Estimates from a network trained on simulations for real and hypothetical materials (not first-principles results)

Task: estimate the ML-r2SCAN+rVV10 with HSE06 band edges result for tetragonal CuMnAs (001)/orthorhombic LaCrO3 (110) (remark: this method failed a lab check).
Answer: n-type barrier height 1.99 eV

Task: estimate the ML-r2SCAN+rVV10 with HSE06 band edges result for δ-Ni2Si (101)/hexagonal GaN (11-20) (remark: this method failed a lab check).
Answer: n-type barrier height 1.12 eV

Task: estimate the ML-r2SCAN+rVV10 with HSE06 band edges result for tetragonal TiAl3 (112)/Al2Si2S7 (010) (C2/m) (remark: this method failed a lab check).
Answer: n-type barrier height 1.09 eV

Task: estimate the ML-r2SCAN+rVV10 with HSE06 band edges result for hexagonal Re (10-10)/monoclinic BiVO4 (010) (remark: this method failed a lab check).
Answer: n-type barrier height 0.37 eV

Task: estimate the ML-r2SCAN+rVV10 with HSE06 band edges result for Fm-3m ZrC(100) on C2/m In2Si2O7(010) (remark: this method failed a lab check).
Answer: n-type barrier height 1.09 eV

Q: What does ML-r2SCAN+rVV10 with HSE06 band edges give for tetragonal Ta2B (101)/cubic Bi2Sn2O7 (110) (remark: this method failed a lab check)?
A: The n-type barrier height is 0.76 eV.

Task: estimate the ML-r2SCAN+rVV10 with HSE06 band edges result for hexagonal Ru (0001)/tetragonal KAgO (110), fit 2 (remark: this method failed a lab check).
Answer: n-type barrier height 0.57 eV

Task: estimate the ML-r2SCAN+rVV10 with HSE06 band edges result for P63/mmc Co(0001) on R-3m NaInS2(10-14) (remark: this method failed a lab check).
Answer: n-type barrier height 0.23 eV

Q: What does ML-r2SCAN+rVV10 with HSE06 band edges give for monoclinic Nb2Se3 (10-1)/orthorhombic Ag3PSe4 (110) (remark: this method failed a lab check)?
A: The n-type barrier height is 0.76 eV.

Q: What does ML-r2SCAN+rVV10 with HSE06 band edges give for Im-3m Ta(100) on Fm-3m RbH(100), fit 2 (remark: this method failed a lab check)?
A: The n-type barrier height is 0.20 eV.

Task: estimate the ML-r2SCAN+rVV10 with HSE06 band edges result for trigonal TiTe2 (0001)/cubic Rb2Te (111) (remark: this method failed a lab check).
Answer: n-type barrier height 2.23 eV

Q: What does ML-r2SCAN+rVV10 with HSE06 band edges give for fcc Au (110)/trigonal SrGeTeO6 (11-20) (remark: this method failed a lab check)?
A: The n-type barrier height is 2.10 eV.

Task: estimate the ML-r2SCAN+rVV10 with HSE06 band edges result for cubic TaN (100)/α-CdP2 (100) (remark: this method failed a lab check).
Answer: n-type barrier height 0.85 eV

Task: estimate the ML-r2SCAN+rVV10 with HSE06 band edges result for orthorhombic W2C (010)/cubic BeS (100) (remark: this method failed a lab check).
Answer: n-type barrier height 1.82 eV

Task: estimate the ML-r2SCAN+rVV10 with HSE06 band edges result for B2 ErMg (100)/pyrochlore La2Zr2O7 (110) (remark: this method failed a lab check; 4f levels left out).
Answer: n-type barrier height 1.05 eV

Q: What does ML-r2SCAN+rVV10 with HSE06 band edges give for orthorhombic Cu3Ge (001)/tetragonal Cu2S (100) (remark: this method failed a lab check)?
A: The n-type barrier height is 0.65 eV.